Estimates, from a fitted model

Columns: ML-estimated Debye temperature θ_D [K]; ML-estimated bulk modulus B [GPa]; ML-estimated thermal conductivity [W m⁻¹ K⁻¹]
CAl2Si2 = 610, 120, 24.5
ZrTiGeC = 524, 170, 24.8
Te2LiI = 149, 20, 0.97
RePSi = 499, 220, 17.8
ZnMgAsF = 351, 67, 2.84
DyZrNi4 = 353, 150, 14.9
Ga2Zn6Si3O15 = 437, 130, 4.43
TiMgSr2O6 = 535, 130, 4.12
Mo9Ag6La4O36 = 288, 79, 1.31
CoTl2Se2 = 133, 30, 1.19
Co2BaSe3 = 214, 40, 1.37
Ni5Pt2Mn = 350, 200, 51
CTaTiVZr = 328, 160, 20.4
Gd0.18Mo0.82Si2 = 598, 180, 9.8
ScPtY = 221, 100, 7.1
TbSbSe = 244, 74, 10.1